Machine-learning estimates, not calculations

4H-SiC (#186), Cl replacing C adjacent to Se replacing Si; ML-predicted HSE06 hybrid DFT (remark: shallow levels aren't counted); transition level above valence band (0/-1): 2.97 eV